Estimates, from a fitted model

# ML-estimated thermal conductivity [W/(cm K)]; ML-estimated highest Γ-point phonon frequency [cm^-1]
BaTl$_2$S$_2$ (barium thallium sulfide): 0.0083 241
Fe$_9$KO$_{14}$ (iron potassium oxide): 0.064 733
Ti-Sn-Ag compound TiSnAg: 0.0202 230
Rb$_6$Al$_2$Pd$_3$F$_{24}$ (rubidium aluminum palladium fluoride): 0.0116 643
BaC$_2$I$_2$(OF)$_6$: 0.0089 1396
Tl$_2$GeSe$_3$: 0.00407 278
KSc$_{0.9}$Cr$_{0.1}$BP$_2$HO$_9$: 0.0264 1887
ClF5: 0.0109 879